Q: What does ML-DFT-r2SCAN give for La₃Ca on SiO₂ (remark: a learned potential made the glass; this method failed a lab check)?
A: The effective work function is 3.06 eV.

Task: estimate the ML-DFT-HSE06 result for ReO3-type aluminium trifluoride.
Answer: electronic permittivity 1.86